Estimates, from a fitted model

# ML-estimated Debye temperature [K]
Lu0.3Ca0.7Mo6Ge6, 444
Gd2MnGaOs2Rh4, 264
Ca3Au3Bi4, 158
Br2C3, 164
Zn2Ge, 321
Ba3Co2O6, 303
Ta0.4Ti0.6B1.97, 891
BaInAu2, 152
V0.98Zr0.02, 379
YbVGa5, 314
BaCd2AsP, 249
LuGeAs2, 264
Zr3SiC2, 595
CaNiC2, 483
Nb0.79Ta0.21, 256
CdAs2Pd, 236